Pr3WO6Cl3 (P63/m) | ML-HSE06 | clamped-ion dielectric permittivity ε(∞): 4.2